Values estimated by a neural network for real and hypothetical materials

## Ca9Zr2Ga2Ir8O3 (C2/m)
ML-r²SCAN results
Drude plasma frequency: 2.46 eV

## K5Co2Sn10Ru3 (Cmcm)
ML-r²SCAN results
Drude plasma frequency calculated with r2SCAN: 1.56 eV

## MgTi$_2$O$_4$ (R3m)
ML-r²SCAN results
Drude plasma frequency: 1.22 eV

## LaPd$_3$ (P6$_3$/mmc)
ML-r²SCAN results
Drude plasma frequency: 3.49 eV

## Zr$_6$Ga$_2$C (P$\bar{6}$2m)
ML-r²SCAN results
Drude plasma frequency: 3.34 eV

## Sc$_4$Rh$_4$Si$_3$ (C2/c)
ML-r²SCAN results
Drude plasma frequency: 2.15 eV

## CaBe2Ge2-type UCo$_2$P$_2$
ML-r²SCAN results
Drude plasma frequency: 2.35 eV

## Sn9Te10 (P4/mmm)
ML-r2SCAN+rVV10 results
Drude plasma frequency: 2.68 eV

## CaTa$_2$Cu$_3$Ni$_{11}$Sn (R3m)
ML-r²SCAN results
Drude plasma frequency: 2.42 eV

## LaIrGeP (P2/m)
ML-r²SCAN results
Drude plasma frequency: 3.44 eV

## W$_2$NiPt$_3$ (Pm)
ML-r²SCAN results
Drude plasma frequency: 4.19 eV

## NbInAl4 (P6322)
ML-r²SCAN results
Drude plasma frequency: 3.75 eV

## Ti$_3$MoC$_4$ (P6$_3$/mmc)
ML-r²SCAN results
Drude plasma frequency calculated with r2SCAN: 2.08 eV

## La$_2$CuAg$_3$ (Fmmm)
ML-r²SCAN results
Drude plasma frequency: 4.28 eV

## CaRh4Au6 (I-42m)
ML-r²SCAN results
Drude plasma frequency: 3.06 eV

## Hf$_3$NbV$_8$ (R3m)
ML-r²SCAN results
Drude plasma frequency: 2.57 eV

## ordered Ta$_{0.2}$Nb$_{0.8}$Mo (P4/mmm)
ML-r²SCAN results
Drude plasma frequency: 7.67 eV

## Tb$_2$Zn$_2$Ag (Immm)
ML-r²SCAN results
Drude plasma frequency: 3.99 eV

## HfY$_4$Zn (P4/mmm)
ML-r²SCAN results
Drude plasma frequency: 2.48 eV

## Sr$_2$TiSi$_2$Ag$_2$Au$_2$ (Pm)
ML-r²SCAN results
Drude plasma frequency: 2.50 eV

## Pd$_4$Rh$_3$In (P4/mmm)
ML-r²SCAN results
Drude plasma frequency: 4.73 eV

## Y$_2$Zn$_{11}$Ni$_2$Sn (Ia$\bar{3}$)
ML-r²SCAN results
Drude plasma frequency: 3.42 eV

## B1 Co4 Sm1 (P6/mmm, No. 191)
ML-r²SCAN results
Drude plasma frequency: 3.10 eV

## Fr$_2$RbEuI$_6$ (P$\bar{6}$)
ML-r2SCAN+rVV10 results
Drude plasma frequency: 0.54 eV

## NbCo6Zn5 (R-3m)
ML-r²SCAN results
Drude plasma frequency: 2.66 eV

## RhSc2Mn8 (Immm)
ML-r²SCAN results
Drude plasma frequency: 1.82 eV

## La4Zn4Ga2Ni13Ge (P3m1)
ML-r²SCAN results
Drude plasma frequency: 2.64 eV

## Cu$_6$Mg$_5$Zn (P$\bar{3}$)
ML-r²SCAN results
Drude plasma frequency: 7.74 eV

## Ta3Ti10CN12 (Pm-3m)
ML-r²SCAN results
Drude plasma frequency: 7.34 eV

## V2Co9Ag (Cmme)
ML-r²SCAN results
Drude plasma frequency: 3.37 eV

## Pd$_4$Al$_3$Ge (R3)
ML-r²SCAN results
Drude plasma frequency: 4.50 eV

## ordered Ba$_4$Al$_{0.6}$In$_{0.4}$Sn$_{0.6}$Ge$_{0.4}$ (P4/mmm)
ML-r2SCAN+rVV10 results
Drude plasma frequency: 1.20 eV